- Pt6Ru3Si2Y7 in Pm-3m: ML-r2SCAN resistivity at 300 K 32.3 μΩ cm
- CuMn2N4W in P1: ML-PBEsol resistivity at 300 K 101 μΩ cm
- ullmannite-type NiSbSe: ML-r2SCAN resistivity at 300 K 29.8 μΩ cm
- NaSc6N2 in P3: ML-r2SCAN resistivity at 300 K 74 μΩ cm
- Hf2P2Ta in P4/mbm: ML-r2SCAN resistivity at 300 K 36.2 μΩ cm
- MgPd7Rh11Sc7Tm3 in P21/m: ML-r2SCAN resistivity at 300 K 12.6 μΩ cm
- LaScTi10N10 in P-6m2: ML-r2SCAN resistivity at 300 K 47 μΩ cm
- B2Ca7Ge3 in P6322: ML-r2SCAN resistivity at 300 K 111 μΩ cm
- Nb14O23Sr4 in Cmmm: ML-PBEsol resistivity at 300 K 81 μΩ cm
- CuPt2Sr3 in Pnma: ML-r2SCAN resistivity at 300 K 37.2 μΩ cm
- SrY2 in Fd-3m: ML-r2SCAN resistivity at 300 K 80 μΩ cm
- AlSbSc in F-43m: ML-r2SCAN resistivity at 300 K 30.9 μΩ cm
- C2FeMnSc in I-4m2: ML-r2SCAN resistivity at 300 K 28.0 μΩ cm
- La4AuGe in Pnma: ML-r2SCAN resistivity at 300 K 269 μΩ cm
- HfS6Sc2Y in R3: ML-r2SCAN resistivity at 300 K 92 μΩ cm
- Tl3Zn10Fe5Si3 in P3m1: ML-PBEsol with spin–orbit coupling resistivity at 300 K 61 μΩ cm